Approximate values: calculated results with some random noise added.

Next is V_{O}-Sn_{Hf} in monoclinic hafnia (P2₁/c), where approximate r2SCAN meta-GGA puts the lowest energy found relative to the nearest-neighbour configuration for defects 3.57 Å apart in charge state +2 at about 0.2 eV.
The short answer is that the approximate r2SCAN meta-GGA Eb (F_{O}[+] + La_{Hf}[0] → (F_{O}–La_{Hf})[+], positive means attraction) for La_{Hf}-F_{O} in ordered Hf₀.₅Zr₀.₅O₂ (Pc, alloy with ordered site occupancy) is 0.44 eV.
Checked the approximate r²SCAN+rVV10 with HSE06 band edges band offset VBM(HfNCl) − VBM(MoSi₂N₄) for MoSi2N4 on HfNCl (remark: this method failed a lab check: barrier for holes) and got about -0.98 eV.
Turning to the point defect V_{Si} in hafnon (hafnium orthosilicate) (remark: v_Si(+2) can rearrange into a lower defect; the host may rearrange around v_Si(+2); v_Si can rearrange into a lower defect), the approximate HSE06 hybrid DFT metastable Ec − ε(+/2+) amounts to about 6.5 eV.
The change in n-type Schottky barrier height obtained with approximate HSE06 + SOC for Se for Ge in the film (site 1, with 4 Ti, 2 Ge and 1 Si as neighbours) at a contact of amorphous Ti0.50(Si,Ge)0.50 on Si0.5Ge0.5, sample 22 is about 0.1 eV.
Approximate r2SCAN meta-GGA puts the GB segregation free energy for the Ag(Pd) alloy at 450 K at 0.15 eV.
